Estimates, from a fitted model

Columns: ML-estimated lattice constant a [angstroms]; ML-estimated heat conductivity [W/mK]; ML-estimated characteristic Debye temperature [K]; ML-estimated atomic volume [Å^3]
NaTiF6 (P-4c2) 6.5 2.5 313 15.2
Ho0.9La0.1Ge2Pd2 (I4/mmm, #139) 4.29 19 271 18.0
Ca2Zn2Cl6O (Fd-3m, #227) 11.3 0.9 254 22
CoPb2(CP)6 (P-3, #147) 8.7 3.6 267 17.7
strontium cerium manganese sulfide (Sr4CeMn3S12) (R-3m, #166) 8.6 1.2 278 23
YCuIn intermetallic (P-62m, #189) 7.4 22 291 21
CaMnPF (P4/nmm) 3.95 4.6 377 16.8
lanthanum magnesium boride (La4MgB) (F-43m, #216) 10.9 2.2 186 30